a-SnO₂–SiO₂–HfO₂ (55 mol% SnO₂, 32 mol% SiO₂, 13 mol% HfO₂) was studied in ML-r2SCAN with HSE06's shift (remark: a learned potential made the glass; this method failed a lab check), where its predicted Tauc bandgap Eg equals 3.4 eV. Within ML-r2SCAN, BaY₇Sn₄₀Te₃₂ [P4mm] is found to have a bulk modulus B0 of 39 GPa. Hg migration by the interstitial mechanism in HgGa4As4Se [R3m] (charge: 2, path: the easiest) was studied in ML-HSE06 on a learned potential's paths, where its migration barrier equals 0.4 eV. A (001) slab of LiAgSe₄ [P2₁/m] (from the bulk band edges) was studied in ML-r2SCAN, where its ionization energy equals 4.8 eV. A manganese-on-indium substitution in Bi₃InSn₂Se₈ [C2/m] was studied in ML-r2SCAN+rVV10 with HSE06 band edges (remark: further charges may be stable), where its (0/-1) acceptor level above the valence band equals 0.2 eV. A (101) slab of Pt₂Cu₃Au [P4/mmm] was studied in ML-RPBE, where its ΔE_CO* (RPBE) equals -1.5 eV. amorphous Ta44Ti33Zr23 oxide was studied in ML-r2SCAN+rVV10 (remark: a learned potential made the glass), where its formation energy equals -3.2 eV atom⁻¹. CaO5 [C2] was studied in ML-r2SCAN and r2SCAN+rVV10, where its electronic dielectric constant equals 3.3. Within ML-r2SCAN, the neutral carbon vacancy in CBi₂ [P3̄] (C-rich regime) is found to have a formation energy E_f of 2.4 eV. VGa₅O₈ [I4/mcm] was studied in ML-r2SCAN+U (remark: without LO-TO splitting), where its top zone-centre optical mode equals 722 cm⁻¹. Within ML-PBEsol, Sr₂ThTi₈PbGe₆Zn₂ [P4/mmm] is found to have a shear modulus μ of 48 GPa. BiScO3/PbZrO3 on KTaO3(001) was studied in an ML model of a dielectric-dependent hybrid with spin–orbit coupling (remark: this method failed a lab check), where its valence band offset Ev(BiScO₃) − Ev(PbZrO₃) equals 0.0 eV. A (201̄) slab of RaLaYHfO₆ [P2₁] was studied in ML-r2SCAN, where its surface energy σ equals 1.2 J/m2. Within ML-r2SCAN+rVV10, a-Al₀.₈₇La₀.₁₃O₁.₁₁N₀.₂₆ (remark: a learned potential made the glass) is found to have a formation energy of -2.9 eV atom⁻¹. VNi₂Ga on top of 3C-SiC (001) was studied in ML-r2SCAN with HSE06 band edges (remark: this method failed a lab check), where its electron injection barrier equals 0.5 eV. Within ML-r2SCAN, HfNi₁₅Zn₄ [P4/mmm] is found to have an E_f of -0.2 eV atom⁻¹. Within ML-r2SCAN+rVV10, Al₄Ge₃Te₃Pd₃S₁₀ [Cc] (300 K) is found to have an isotopically pure lattice thermal conductivity of 1.9 W/(m·K). A (100) slab of orthorhombic NdMnO₃ was studied in ML-r2SCAN, where its surface energy σ equals 1.2 J/m2. K₂LuInF₈ [I4₁/a] was studied in ML-HSE06, where its predicted energy gap equals 7.2 eV. the a-SiO₂/a-HfO₂ interface with Rb–Zr oxide interlayer (cation ratio 50:50) was studied in ML-r2SCAN (remark: a learned potential made the glass; this method failed a lab check; the HfO2 is largely crystalline), where its threshold voltage shift equals -1.15 V. A (103) slab of ZrRu₂C₃ [Immm] was studied in ML-r2SCAN, where its WF equals 4.2 eV. A (010) slab of Ga₄SiSe₃ [P2/c] was studied in ML-r2SCAN, where its surface energy σ equals 0.3 J/m2. a-Ge₄₇Si₁₅Te₁₁Se₂₇ (at.%) was studied in ML-HSE06 (remark: a learned potential made the glass), where its predicted E_gap (excl. tail states) equals 1.6 eV. Au₂PtAl [P4mm] was studied in ML-LDA, where its shear modulus μ equals 43 GPa.